Predictions of a model fitted to DFT for materials that may not exist (not first-principles results)

At the ML-r2SCAN meta-GGA level, the YSi–AlN(0001) interface shows an interface energy of 1.8 J/m².

At the ML-r2SCAN meta-GGA level, the CrB2–GaN(000-1) interface shows an interface energy of 2.1 J/m².

At the ML-r2SCAN meta-GGA level, the Lu–Si(111) interface shows an interface energy of -1.6 J/m².

At the ML-r2SCAN meta-GGA level, the LaZn5–AlN(10-10) interface shows an interface energy of 1.6 J/m².

According to ML-r2SCAN meta-GGA, the ScPd–Si(001) interface, with S segregation has an interface energy of 0.0 J/m².

According to ML-r2SCAN meta-GGA, Ru on CdSe(000-1) has an interface energy of 1.4 J/m².

At the ML-r2SCAN meta-GGA level, the Ti3SiC2–CdSe(10-10) interface shows an interface energy of -1.4 J/m².

At the ML-r2SCAN meta-GGA level, the Hf2Cu–3C-SiC(110) interface shows an interface energy of 1.2 J/m².

According to ML-r2SCAN meta-GGA, Pd2Si on AlGaN2(0001) has an interface energy of 1.7 J/m².

According to ML-r2SCAN meta-GGA, the Au3Zn–Ga2AsP(001) interface has an interface energy of 0.6 J/m².

At the ML-r2SCAN meta-GGA level, W5Si3 on 4H-SiC(000-1) shows an interface energy of 2.2 J/m².

According to ML-r2SCAN meta-GGA, Cr3Ga on AlAs(001) has an interface energy of 1.8 J/m².